Estimated by a model fitted to DFT

ML-predicted r2SCAN+rVV10 predicts that Cmce KO (111) with a P63/mmc Ti2AlC (0001) overlayer (remark: this method failed a lab check: work of separation) has a work of separation of 0.44 J/m². ML-predicted r2SCAN+rVV10 gives R-3m MoB2 (10-14) with a Fm-3m Pb (100) overlayer a work of separation of 1.67 J/m². ML-predicted r2SCAN+rVV10 gives P21/m TaSe3(001) on Pn-3m Ag2O(100) (remark: this method failed a lab check: work of separation) a work of separation of 0.93 J/m². ML-predicted r2SCAN+rVV10 gives Al3Sc(111) on Ta-ended TaN(10−12) (tungsten carbide structure) (remark: this method has passed no lab check, and failed one on pairs that react) a work of separation of 3.1 J/m².